Approximate values from a learned model for possibly hypothetical materials

Compound; Functional; Remark; Result
Sb3Ru gate electrode on a-Al2O3; ML-r2SCAN meta-GGA; "a learned potential made the glass; this method failed a lab check"; EWF 4.73 eV
glassy Zn0.51Ga0.24In0.25O1.245; ML-r2SCAN+rVV10; a learned potential made the glass; E_form -1.72 eV/atom